Estimates for ideal, clean interfaces

We ran surrogate r²SCAN+rVV10 on a film of orthorhombic Ni2Ge (100) on cubic LuPd (100) and found that its work of separation is 3.4 J/m².
We ran surrogate r²SCAN+rVV10 on a film of CaCu5-type YCo5 (11-21) on orthorhombic BaCu2Se2 (001) (remark: this method failed a lab check: work of separation) and found that its work of separation is 2.93 J/m².
We ran surrogate r²SCAN+rVV10 on a film of face-centered cubic Ag (111) on cubic BN (100) (remark: this method failed a lab check: work of separation) and found that its work of separation is 1.1 J/m².
We ran surrogate r²SCAN+rVV10 on a film of TaN (11-20) [P-62m] on hexagonal TiB2 (10-11) and found that its work of separation is 2.73 J/m².
We ran surrogate r²SCAN+rVV10 on Al(001) on SrO-ended SrTiO3(001) (cubic perovskite structure) (remark: this method failed a lab check: a work of adhesion's change between two substrates) and found that its work of separation is 0.91 J/m².
We ran surrogate r²SCAN+rVV10 on I4/mmm TaNi2(001) on C2/m TiO(20-1) and found that its work of separation is 3.15 J/m².
We ran surrogate r²SCAN+rVV10 on a film of orthorhombic Ni2Ge (001) on trigonal La2O3 (0001) (remark: this method failed a lab check: work of separation) and found that its work of separation is 1.38 J/m².
When a film of tetragonal V8N (110) on cubic LiI (100) is calculated with surrogate r²SCAN+rVV10 (remark: this method failed a lab check: work of separation), the work of separation is 0.89 J/m².
We ran surrogate r²SCAN+rVV10 on a film of rhombohedral Ti8C5 (01-12) on tetragonal TaP (001) and found that its work of separation is 3.75 J/m².
When a film of trigonal Ta2C (0001) on rutile RuO2 (101) is calculated with surrogate r²SCAN+rVV10, the work of separation is 5.22 J/m².
We ran surrogate r²SCAN+rVV10 on a film of fcc Pt (100) on rhombohedral NaHoS2 (0001) (remark: this method failed a lab check: work of separation) and found that its work of separation is 0.72 J/m².
We ran surrogate r²SCAN+rVV10 on a film of palmierite-type Ba3P2O8 (0001) on cubic CaS (100) and found that its work of separation is 0.37 J/m².
When a film of B2 TbMg (111) on cubic TbHg (110) is calculated with surrogate r²SCAN+rVV10, the work of separation is 1.94 J/m².
We ran surrogate r²SCAN+rVV10 on a film of cubic NiMnSb (110) on cubic Mo3Ge (100) and found that its work of separation is 3.02 J/m².
We ran surrogate r²SCAN+rVV10 on a film of hexagonal Ru (10-10) on tetragonal Sr2TiO4 (001) (remark: this method failed a lab check: work of separation) and found that its work of separation is 1.34 J/m².
When a film of cubic CoSi (100) on hexagonal CdS (11-20) is calculated with surrogate r²SCAN+rVV10 (remark: this method failed a lab check: work of separation), the work of separation is 1.03 J/m².
We ran surrogate r²SCAN+rVV10 on a film of tetragonal Ta4N5 (100) on tetragonal ZrS (001) and found that its work of separation is 1.29 J/m².
When Fm-3m Co2FeAl(110) on Pm-3m AuZn(110) is calculated with surrogate r²SCAN+rVV10, the work of separation is 3.08 J/m².
When a film of trigonal Cs2PtC2 (10-10) on wolframite-type NiWO4 (120) is calculated with surrogate r²SCAN+rVV10, the work of separation is 0.87 J/m².
We ran surrogate r²SCAN+rVV10 on a film of orthorhombic perovskite SrRuO3 (100) on tetragonal CuAlSe2 (110) (remark: this method failed a lab check: work of separation) and found that its work of separation is 1.77 J/m².
When a Co (0001) coating on WB (112) is calculated with surrogate r²SCAN+rVV10 (remark: this method has passed no lab check, and failed one on pairs that react), the work of separation is 4.32 J/m².
We ran surrogate r²SCAN+rVV10 on a film of hexagonal TiB2 (0001) on cubic PrB6 (111) and found that its work of separation is 4.26 J/m².
When P4/mbm Nb3Si2(111) on P63/mmc Ti3Al(10-10) is calculated with surrogate r²SCAN+rVV10, the work of separation is 4.27 J/m².
When a film of MAX-phase Ti2AlN (0001) on cubic SrMg (100) is calculated with surrogate r²SCAN+rVV10, the work of separation is 2.36 J/m².